Estimates, from a fitted model

Columns: ML-estimated forbidden gap [eV]; ML-estimated static relative permittivity
Ce2BaH6O8 3.36 13.5
Rb14Fe4O13 2.32 9.9
NiSr2SeO6 3.60 12.6
In2FeS3.8Se0.2 1.39 13.4
Ca3Al1.8Lu0.2Ge3O12 5.58 9.9
Cs6SeI4 (P4/mnc) 3.84 6.4
NbZrMg3Se7S4 1.57 13.2
TiPb2O4 (Fd-3m) 2.85 69